Read every value below as a machine-learned estimate of what the stated method would give, not as a calculation or measurement. Some random noise has been added.

We consider Se substituting for Mo directly beside the Mo monovacancy in monolayer MoTe2, for which the ML-estimated HSE06 defect-pair binding energy (all species neutral, positive for attraction) is 1.14 eV.
ML-estimated HSE06 puts the defect-pair binding energy for an interstitial Sc atom in the first coordination shell of the Ni-on-Ge substitution in quartz-type GeO2 (remark: all defects neutral) at about 6.37 eV.
Note that the ML-estimated HSE06 defect-defect binding energy for a defect pair in zinc-blende GaSb with the Pt_i defect next to one Sc atom in an interstitial position (remark: all defects neutral) is 1.1 eV.
For reference, the ML-estimated HSE06 pair binding strength (energy by which the neutral pair lies below its separate neutral constituents) for a complex of a single Te atom replacing O and the O monovacancy at nearest-neighbour separation in HfO2 (P21/c) is about 1.6 eV.
The neutral binding energy (referenced to the two isolated neutral defects, positive if pairing is favoured) obtained with ML-estimated HSE06 for C containing the S_C substitutional defect and substitutional Mn on the C site as nearest neighbours is about 5.3 eV.
Evaluating the pair dissociation energy (energy needed to split the neutral pair into isolated neutral defects) for an extra Cu atom between lattice sites and the Mo-on-B substitution side by side in zinc-blende BAs with ML-estimated HSE06 gives about 2.5 eV.
Density functional theory with ML-estimated HSE06 puts the neutral-state binding energy for the nearest-neighbour pair of the Hf_i defect and the Fe_W substitutional defect in WSe2 (P63/mmc) at 3.1 eV.
Entry for Cl occupying one O site next to an interstitial W atom in wurtzite BeO (remark: all defects neutral): ML-estimated HSE06 defect-pair binding energy = -1.01 eV.
ML-estimated HSE06 binding energy (cost of moving the two defects far apart, all species neutral) for the C_S substitutional defect as a nearest neighbour of the Cr_i defect in WS2 (P63/mmc): 3.1 eV.
